These calculated values have been blurred a little, so none is exact.

With exchange and correlation described by approximate HSE, the 3D migration barrier for Zn migration by the vacancy mechanism in GaP (F-43m, zinc-blende, on Ga's site, paired with a vacancy of Ga, charge -4) (remark: The guest and the vacancy have formal charges of one sign, so they may repel, and be kept together only by the definition) is 2.2 eV.
Modelling Co diffusing interstitially in fluorite-type CaF2 (singly positive, unpaired electrons: 2) with approximate HSE, one finds that the 3D migration barrier is about 1.79 eV.
For the 3D migration barrier for As diffusing interstitially in diamond-cubic Ge (singly positive), the approximate HSE value is about 0.11 eV.
Q: What is the approximate r²SCAN 3D migration barrier for Zn diffusing interstitially in ordered zinc-blende Si0.5Ge0.5 (doubly positive)? A: 0.62 eV.
In the case of Au diffusing interstitially in zinc-blende AlAs (singly negative), the 3D migration barrier from approximate r²SCAN is 0.57 eV.
The approximate HSE 3D migration barrier for Au migration by the interstitial mechanism in BN (F-43m, zinc-blende, charge -1) is 5.55 eV.
Density functional theory with approximate r²SCAN puts the E_mig along [0 1 0] for Pt diffusing interstitially in orthorhombic YF3 (doubly positive) at 1.4 eV.
The predicted E_mig along [1 0 0] for Pt migration by the interstitial mechanism in HfZrO4 (Pc, ordered ferroelectric, charge 0), using approximate HSE, is 1.1 eV.
